{"formula": "ordered NaMg0.5Zn0.5P", "sg": "P-6m2", "case": "(20-21) facet, from the bulk band edges", "xc": "ML-r2SCAN", "ionisation energy [eV]": 3.63}
{"formula": "Ta4Nb5Co3Pt", "sg": "P-3", "case": "Co and Pt on each other's sites, charge: 0", "xc": "ML-r2SCAN", "formation energy of a pair of neighbouring anti-site defects [eV]": -0.11}